# Neural-network predictions

amorphous Fe65P26Hf9 was studied in ML-DFT (r2SCAN) (remark: a learned potential made the glass), where its density equals 8.0 g/cm³.